Task: estimate the ML-DFT (r2SCAN) result for a cubic Ir2VGa(111) slab (Fm-3m).
Answer: work function 4.9 eV

Task: estimate the ML-r²SCAN+rVV10 result for a monoclinic Co2GaSb(100) slab (P2_1).
Answer: work function 4.5 eV